Estimates, from a fitted model

# ML-estimated formation enthalpy [eV per atom]; ML-estimated heat conductivity [W/(m K)]
MgCr2Se4 is -0.9 3.3
Yb2O2CH2 is -1.8 2.6
NbAl1.1Cu0.9 is -0.38 16
cubic Ga4Ni (Im-3m, no. 229) is -0.25 32
Ba3O4 is -2.6 1.3
CeC is -0.47 11
Nb11.22Ni1.78 is -0.06 20
Li12Ni3Br2Cl16 is -1.7 1.3
Ba13Ce is -0.01 2.6
Zn3P8O23 is -2.4 2.9
monoclinic Ag2GeF6 (C2/m, no. 12) is -2.0 1.2
FeI3 is -0.30 1.1
CaIn3 is -0.41 53
Eu2SnSe2F4 is -2.9 1.5
Al0.7LaNi4.3 is -0.39 24
Mg0.78Fe0.22O is -2.7 10
Yb2Al2O2 is -2.2 5.2
Zn3PbCl10 is -1.3 0.67
Zn3Al2(SnO4)3 is -2.3 4.5
Cs2LiCeCl6 is -2.5 0.70
Ca5In3 is -0.46 5.4
TlCo3F7 is -2.2 1.7
Na1.2Y0.9Nb0.1Cl6 is -1.9 1.0
Ag5Se7 is -0.07 1.6